Surrogate-model predictions

Formula, Space group, Case, Functional, Remark, Result
gallium arsenide, -, nearest-neighbor Fe_Ga–Si_As pair, surrogate HSE06, shallow levels aren't counted, (−1/−2) thermodynamic transition level below the conduction band edge 0.28 eV
diamond cubic Si, Fd-3m, As on Si's site next to interstitial Co, ML-predicted HSE06, -, E_b (isolated defects minus complex) for neutral pair from neutral constituents 0.22 eV
bixbyite yttrium oxide, -, nearest-neighbor Al_Y–Cu_Y pair, surrogate HSE06, -, E_b (isolated defects minus complex) for Fermi energy at the conduction band edge 0.11 eV
β-silicon carbide, -, nearest-neighbor O_C–Sn_C pair, ML-HSE06, shallow levels aren't counted, (+2/+1) thermodynamic transition level above the valence band edge 1.64 eV
monoclinic HfO2, P21/c, Nb on Hf's site next to Zr on Hf's site, ML-predicted HSE06, -, E_b (isolated defects minus complex) for (Nb_Hf–Zr_Hf)⁰ formed from Nb_Hf⁰ + Zr_Hf⁰ 0 eV
wurtzite GaN, P63mc, Mn on Ga's site next to interstitial Ni, ML-estimated HSE06, -, E_b (isolated defects minus complex) for (Mn_Ga–Niᵢ)⁺¹ formed from Mn_Ga⁰ + Niᵢ⁺¹ 0.91 eV
beta-Ga2O3, C2/m, Be on Ga's site next to Lu on Ga's site, estimated HSE06, -, E_b (isolated defects minus complex) for Fermi level at the host's own trapped hole's level 0.38 eV
ceria (CeO₂), -, nearest-neighbor Li_Ce–Nb_Ce pair, ML-estimated HSE06, shallow levels aren't counted, (0/−2) thermodynamic transition level above the valence band edge 1.39 eV
hexagonal boron nitride, -, nearest-neighbor Ca_B–N_B pair, ML-HSE06, -, E_b (isolated defects minus complex) for (Ca_B–N_B)⁻¹ formed from Ca_B⁻¹ + N_B⁰ 1.33 eV
A-type lanthanum oxide, -, nearest-neighbor As_O–B_La pair, ML-HSE06, shallow levels aren't counted, (+5/+3) thermodynamic transition level above the valence band edge 1.88 eV
wurtzite BeO, P63mc, P on O's site next to interstitial Na, estimated HSE06, -, E_b (isolated defects minus complex) for (P_O–Naᵢ)⁺¹ formed from P_O⁰ + Naᵢ⁺¹ 0.41 eV
cubic diamond (carbon), -, nearest-neighbor N_C–Zn_C pair, ML-HSE06, -, E_b (isolated defects minus complex) for neutral pair from neutral constituents 5.36 eV